Values estimated by a neural network for real and hypothetical materials (not calculations).

Calculations on the O vacancy (V_O) in K2S2O8 (potassium persulfate) (space group P-1) with ML-HSE06 (remark: further charges may be stable) yield a charge-state transition level (+1/0) referenced to the VBM of 1.10 eV. With ML-HSE06, we obtain for a Te atom occupying a F lattice site (Te_F) in CH10AlFN2O6P2 (space group Cmcm) (remark: further charges may be stable) a charge-state transition level (+1/0) referenced to the VBM of 2.60 eV. With ML-HSE06, we obtain for Ge on Zn's site in ZnGeP2 (space group I-42d) (remark: further charges may be stable) a charge-state transition level (+1/0) referenced to the VBM of 1.43 eV. With ML-r2SCAN with HSE06 band edges, we obtain for a S atom occupying a P lattice site (S_P) in Cd2GeP4Si (space group I-4) (remark: further charges may be stable) a charge-state transition level (+1/0) referenced to the VBM of 1.63 eV. Calculations on the Zn vacancy (V_Zn) in Ac3GaS7Zn (space group P63) with ML-r2SCAN with HSE06 band edges (remark: further charges may be stable) yield a charge-state transition level (+1/0) referenced to the VBM of 0.75 eV. Calculations on a N atom occupying an O lattice site (N_O) in CsOH (cesium hydroxide) (space group Pnma) with ML-r2SCAN with HSE06 band edges (remark: further charges may be stable) yield a charge-state transition level (+1/0) referenced to the VBM of 1.46 eV. With ML-r2SCAN with HSE06 band edges, we obtain for the N vacancy (V_N) in C4H9N (space group P21/c) (remark: further charges may be stable) a charge-state transition level (+1/0) referenced to the VBM of 1.24 eV. Calculations on P on Si's site in SiS2 (space group P21/c) with ML-r2SCAN with HSE06 band edges (remark: further charges may be stable) yield a charge-state transition level (+1/0) referenced to the VBM of 2.50 eV.